Surrogate-model predictions

compound, theory, remark, work of separation per unit area [J/m^2]
hexagonal aluminum diboride (0001) on an antiperovskite Sr3BiN(110) substrate, surrogate r2SCAN+rVV10, this method failed a lab check: work of separation, 1.26